A fitted model's guesses for real and hypothetical materials (not calculations).

formula  space group  method  average electron effective mass [m₀]
orthorhombic GaReO₅  Pnma  ML-r2SCAN  4.0
orthorhombic PtIn₁₀S₁₀  Pbam  ML-r2SCAN+rVV10  0.172
orthorhombic MnTi₂NbO₈  Cmmm  ML-r2SCAN+U  2.38
trigonal TlBiMgBr₆  P-31c  ML-r2SCAN+rVV10  0.94